Estimates, from a fitted model

Columns: ML-estimated volume modulus [GPa]; ML-estimated melting temperature [K]; ML-estimated enthalpy of formation [eV/atom]; ML-estimated room-temperature thermal conductivity [W/mK]; ML-estimated volume per atom [Å³/atom]
Sc2PtS4 | 81, 1700, -1.63, 3.6, 20.1
Rb3TlZn2F10 | 49.8, 970, -2.65, 1.7, 15.77
Nb2.4Ta0.6Co1.005S6 | 95, 1600, -1.15, 3.4, 16.98
Au0.6Pt0.4Rh2 | 238, 1800, 0.07, 61, 14.57
Mo0.9Te0.1O2 | 90, 1300, -1.90, 5.3, 13.50
Ba(MoO3)2 | 74, 1400, -2.43, 3.2, 14.58
Al0.93Zn0.07 | 75, 830, -0.04, 110, 16.93
FeNaP2Sr | 44.3, 1300, -0.83, 2.7, 21.6
K3BaAg9Se7 | 36.2, 1100, -0.65, 0.27, 25.1
MoTe1.8Nb0.2 [#11] | 46.9, 1400, -0.37, 2.2, 24.6
gold dioxide | 77, 900, 0.06, 19, 12.76
Sm2Zn3In2Se4S5 | 51, 1300, -1.28, 1.3, 24.0
ZrFeW | 185, 2100, -0.15, 15, 16.29
Mn2CAs | 117, 1400, -0.15, 11, 12.05
GeGa3 | 59, 420, -0.06, 37, 19.66
LuInPd2 | 118, 1800, -0.86, 32, 18.34
ScAl3Mo2C5 | 202, 2200, -0.38, 13, 11.11
SiCuPGa | 90, 1100, -0.25, 7.6, 17.52
Ti0.8V0.2 | 105, 1600, 0.00, 14, 16.77
BaCa(SiO3)2 | 82, 1800, -3.39, 2.0, 13.83
V6Zn12Co2S29 | 46.4, 1300, -0.87, 2.0, 20.5
InMo6Te8 | 36.3, 1200, -0.29, 1.7, 25.6
Sr0.18Na0.82Mn2As2 | 40.7, 1300, -0.53, 2.5, 20.9
Pb3MgTa2S9 | 45.7, 1300, -0.94, 0.66, 22.4